{"formula": "tetragonal ZnCaSeS", "sg": "#115", "xc": "ML-DFT-r2SCAN", "B [GPa]": 48}
{"formula": "orthorhombic Co₂Zn₂VZr", "sg": "#65", "xc": "ML-DFT-r2SCAN", "DOS(E_F) [per eV per atom]": 0.575}